In0.25Ga0.75As0.75P0.25/In0.375Al0.625As0.875Sb0.125 heterojunction, pseudomorphic on GaP(001)
functional: ML-HSE06 + SOC
remark: this method failed a lab check
conduction band step from In0.25Ga0.75As0.75P0.25 to In0.375Al0.625As0.875Sb0.125: -0.23 eV

Si0.3125Ge0.6875/Si0.875Ge0.125 on Si0.6875Ge0.3125(001)
functional: ML-HSE06 + SOC
remark: this method failed a lab check
conduction band step from Si0.3125Ge0.6875 to Si0.875Ge0.125: -0.35 eV

InAs0.5P0.5/Hg0.375Zn0.625Se0.625Te0.375 on InP(001)
functional: ML-HSE06 + SOC
remark: this method failed a lab check
conduction band step from InAs0.5P0.5 to Hg0.375Zn0.625Se0.625Te0.375: 0.04 eV

Ga0.5Al0.5Sb/Al0.625Ga0.375As0.625P0.375 heterojunction, pseudomorphic on InAs(001)
functional: ML-HSE06 + SOC
remark: this method failed a lab check
conduction band step from Al0.5Ga0.5Sb to Al0.625Ga0.375As0.625P0.375: -0.69 eV

Ge0.875Si0.125/AlSb0.3125P0.6875 heterojunction, pseudomorphic on GaAs(110)
functional: ML-HSE06 + SOC
remark: this method failed a lab check
conduction band step from Si0.125Ge0.875 to AlP0.6875Sb0.3125: -0.18 eV

Ga0.4375In0.5625P/In0.3125Al0.5625Ga0.125P heterojunction, pseudomorphic on Al0.4375Ga0.5625As(001)
functional: ML-HSE06 + SOC
remark: this method failed a lab check
conduction band step from In0.5625Ga0.4375P to In0.3125Al0.5625Ga0.125P: -0.05 eV

Al0.1875Ga0.8125As0.8125P0.1875/Ga0.9375In0.0625P heterojunction, pseudomorphic on Al0.125Ga0.875P(110)
functional: ML-HSE06 + SOC
remark: this method failed a lab check
conduction band step from Al0.1875Ga0.8125As0.8125P0.1875 to In0.0625Ga0.9375P: 0.21 eV

Zn0.875Mg0.125Se0.9375Te0.0625/In0.3125Al0.6875As0.25Sb0.75 heterojunction, pseudomorphic on Ge(110)
functional: ML-HSE06 + SOC
remark: this method failed a lab check
conduction band step from Zn0.875Mg0.125Se0.9375Te0.0625 to In0.3125Al0.6875As0.25Sb0.75: -0.13 eV

GaAs/Al0.125Ga0.875As0.5P0.5 on Ge(001)
functional: ML-HSE06 + SOC
remark: this method failed a lab check
conduction band step from GaAs to Al0.125Ga0.875As0.5P0.5: 0.22 eV

Ga0.4375Al0.5625As/Al0.5Ga0.5As0.6875P0.3125 heterojunction, pseudomorphic on GaAs(001)
functional: ML-HSE06 + SOC
remark: this method failed a lab check
conduction band step from Al0.5625Ga0.4375As to Al0.5Ga0.5As0.6875P0.3125: -0.13 eV

Ga0.4375Al0.5625As/AlAs heterojunction, pseudomorphic on Ge0.875Sn0.125(110)
functional: ML-HSE06 + SOC
remark: this method failed a lab check
conduction band step from Al0.5625Ga0.4375As to AlAs: -0.09 eV

In0.125Al0.375Ga0.5N/Mg0.0625Cd0.0625Zn0.875O heterojunction, pseudomorphic on ZnO(10−10)
functional: ML-HSE06 + SOC
remark: this method failed a lab check
conduction band step from In0.125Al0.375Ga0.5N to Mg0.0625Cd0.0625Zn0.875O: -0.44 eV

CdTe/Hg0.5Mg0.5Se0.4375Te0.5625 heterojunction, pseudomorphic on CdTe(110)
functional: ML-HSE06 + SOC
remark: this method failed a lab check
conduction band step from CdTe to Hg0.5Mg0.5Se0.4375Te0.5625: -0.58 eV

In0.4375Ga0.5625P0.1875Sb0.8125/Mg0.75Zn0.25Te heterojunction, pseudomorphic on CdTe(110)
functional: ML-HSE06 + SOC
remark: this method failed a lab check
conduction band step from In0.4375Ga0.5625P0.1875Sb0.8125 to Zn0.25Mg0.75Te: 1.36 eV

Zn0.875Mg0.125S0.6875Se0.25Te0.0625/In0.25Al0.75As0.9375P0.0625 on In0.125Al0.875As(001)
functional: ML-HSE06 + SOC
remark: this method failed a lab check
conduction band step from Zn0.875Mg0.125S0.6875Se0.25Te0.0625 to In0.25Al0.75As0.9375P0.0625: 0.26 eV

In0.625Ga0.375As0.5Sb0.5/GaAs0.625Sb0.375 on InP(001)
functional: ML-HSE06 + SOC
remark: this method failed a lab check
conduction band step from In0.625Ga0.375As0.5Sb0.5 to GaAs0.625Sb0.375: 0.13 eV

In0.125Al0.875As0.9375P0.0625/Al0.6875Ga0.3125As0.6875Sb0.3125 heterojunction, pseudomorphic on InP(001)
functional: ML-HSE06 + SOC
remark: this method failed a lab check
conduction band step from In0.125Al0.875As0.9375P0.0625 to Al0.6875Ga0.3125As0.6875Sb0.3125: 0.25 eV

InSb/InAs heterojunction, pseudomorphic on GaSb(001)
functional: ML-HSE06 + SOC
remark: this method failed a lab check
conduction band step from InSb to InAs: -0.75 eV

Ga0.3125In0.6875As/As heterojunction, pseudomorphic on Si0.1875Ge0.8125(001)
functional: ML-HSE06 + SOC
remark: this method failed a lab check
conduction band step from In0.6875Ga0.3125As to As: 0.43 eV

GaSb/Al0.0625Ga0.9375As0.375Sb0.625 heterojunction, pseudomorphic on InP(001)
functional: ML-HSE06 + SOC
remark: this method failed a lab check
conduction band step from GaSb to Al0.0625Ga0.9375As0.375Sb0.625: -0.29 eV

Sn0.09375Ge0.90625/Sn0.03125Si0.96875 heterojunction, pseudomorphic on Si0.25Ge0.75(001)
functional: ML-HSE06 + SOC
remark: this method failed a lab check
conduction band step from Ge0.90625Sn0.09375 to Si0.96875Sn0.03125: -0.60 eV

Si0.875Ge0.0625Sn0.0625/In0.0625Al0.6875Ga0.25As0.0625P0.75Sb0.1875 heterojunction, pseudomorphic on Si0.59375Ge0.40625(001)
functional: ML-HSE06 + SOC
remark: this method failed a lab check
conduction band step from Si0.875Ge0.0625Sn0.0625 to In0.0625Al0.6875Ga0.25As0.0625P0.75Sb0.1875: 0.22 eV

InP/MgSe0.3125S0.6875 heterojunction, pseudomorphic on Al0.9375Ga0.0625As(001)
functional: ML-HSE06 + SOC
remark: this method failed a lab check
conduction band step from InP to MgS0.6875Se0.3125: 0.74 eV

GaN/InN on AlN(10−10)
functional: ML-HSE06 + SOC
remark: this method failed a lab check
conduction band step from GaN to InN: -1.35 eV

AlAs/In0.6875Ga0.3125As0.5P0.5 on GaAs(001)
functional: ML-HSE06 + SOC
remark: this method failed a lab check
conduction band step from AlAs to In0.6875Ga0.3125As0.5P0.5: -0.39 eV

GaAs/GaAs0.875P0.125 on Al0.6875Ga0.3125As(001)
functional: ML-HSE06 + SOC
remark: this method failed a lab check
conduction band step from GaAs to GaAs0.875P0.125: 0.06 eV

Ga0.1875In0.8125As/Hg0.25Zn0.5Cd0.25S heterojunction, pseudomorphic on Ge(110)
functional: ML-HSE06 + SOC
remark: this method failed a lab check
conduction band step from In0.8125Ga0.1875As to Hg0.25Zn0.5Cd0.25S: 0.02 eV

Ga0.5In0.5As/Al0.25In0.75As heterojunction, pseudomorphic on AlAs0.75Sb0.25(001)
functional: ML-HSE06 + SOC
remark: this method failed a lab check
conduction band step from In0.5Ga0.5As to In0.75Al0.25As: 0.14 eV

Ga0.25Al0.75Sb/AlSb0.875As0.125 heterojunction, pseudomorphic on InAs(001)
functional: ML-HSE06 + SOC
remark: this method failed a lab check
conduction band step from Al0.75Ga0.25Sb to AlAs0.125Sb0.875: -0.04 eV

CdS0.75Te0.25/Al0.0625Ga0.9375As0.75P0.25 on InP(110)
functional: ML-HSE06 + SOC
remark: this method failed a lab check
conduction band step from CdS0.75Te0.25 to Al0.0625Ga0.9375As0.75P0.25: 0.11 eV

GaSb/Al0.5In0.5Sb heterojunction, pseudomorphic on GaSb(001)
functional: ML-HSE06 + SOC
remark: this method failed a lab check
conduction band step from GaSb to In0.5Al0.5Sb: 0.37 eV

Ga0.4375In0.5625As/In0.375Al0.4375Ga0.1875As heterojunction, pseudomorphic on InP(110)
functional: ML-HSE06 + SOC
remark: this method failed a lab check
conduction band step from In0.5625Ga0.4375As to In0.375Al0.4375Ga0.1875As: 0.41 eV